Estimates from a network trained on simulations for possibly hypothetical materials (not calculations).

ML-r2SCAN meta-GGA predicts that Mg₈Pt₂Pd (C2/m) has a volume-specific absorption cross-section σ_abs/V of a small sphere in H₂O (400–700 nm) of 22.6 μm²/μm³.